Calculated results with some random noise added

With approximate HSE06, we obtain for substitutional P on the Ge site and the S_Ge substitutional defect side by side in germanium a binding energy for all-neutral constituents of 0.76 eV.
Calculations on a single N atom replacing Si with substitutional Au on the Si site as its nearest neighbour in Si-I with approximate HSE06 yield a defect-pair binding energy for Au_Si(0) + N_Si(+1) → Au_Si–N_Si(+1) of 1.32 eV.